These notes report only estimates from a machine-learned model of what the named methods would give, not calculations or measurements. Some random noise has been added.

As for ZrO2 (P21/c) containing the Ti_Zr substitutional defect and Bi on the Zr sublattice as nearest neighbours (remark: all defects neutral), the defect-defect binding energy with ML-estimated HSE06 comes out at 0.7 eV.
For a complex of substitutional vanadium on the Ga site and As substituting for O at nearest-neighbour separation in Ga2O3, ML-estimated HSE06 gives the binding energy (drop in energy from two distant neutral defects to one neutral pair) as 1.36 eV.
In the case of W(110) in contact with rutile-type IrO2(100) across an interface containing 11.8 atoms of Al per square nanometre (remark: not checked against measurements), the work of separation (relaxed separated slabs minus the joined interface, per unit area, with the impurity on its preferred side) from ML-estimated r2SCAN is about 2.3 J/m².
The entry for the first-neighbour pair formed by the O vacancy and a vacancy left by a missing O atom in CeO2 records the ML-estimated HSE06 pair binding energy (energy of the isolated neutral defects minus that of the neutral pair) as about -0.1 eV.
The attachment energy (one extra neutral interstitial joining a neutral cluster, positive if bound) for the defect in Ge made by adding an extra Hf atom between lattice sites to a vacancy whose nearest neighbours include four Mg, according to ML-estimated HSE06, is about 1.9 eV.
Property: binding energy (energy released when two neutral defects form a neutral pair); system: the H_i defect and an interstitial Na atom on neighbouring sites in zinc-blende CdTe; ML-estimated HSE06 value: 0.92 eV.
In this work, the best-site segregation energy for As occupying one Si site at the plane of contact between CuTe and Si(001) (remark: an idealized interface) at the ML-estimated r2SCAN level is about -0.30 eV.
Within ML-estimated r2SCAN, the relaxed work of separation for the Cu(111)/ZrO2-ended BaZrO3(001) (cubic perovskite structure) stack with 10.4 atoms/nm² of F between the layers (remark: not checked against measurements) comes to 0.99 J/m2.
For the Pd(111)-on-monoclinic tungsten trioxide-type WO3(010) interface carrying S at 10.8 atoms per nm² (remark: this method failed a lab check: a work of adhesion's change between two substrates), we find the ML-estimated r2SCAN+rVV10 relaxed adhesion energy (work per area to split the interface, minimized over which surface keeps the impurity) to be 0.4 J/m2.
